LiMg6InS8 in Fm-3m, Mg migration by the vacancy mechanism, charge: 1, path: the easiest; ML-r²SCAN on a learned potential's paths; diffusion energy barrier: 1.00 eV
Ta5Si3 in P63/mcm, Ta migration by the vacancy mechanism, path: the easiest; ML-r²SCAN on a learned potential's paths; diffusion energy barrier: 2.33 eV